The ML-estimated formation energy of Ga5 W2 is on the order of 0.05 eV/atom.
IIRC the ML-estimated linear coefficient of thermal expansion of Cr1 Ir2 is around 12.3 ×10⁻⁶ K⁻¹.
The ML-estimated Young modulus characteristic of Ag23 Sr6 is 51 GPa.
ML-estimated θ_D [Ca2 Ni2 Sn1] = 265 K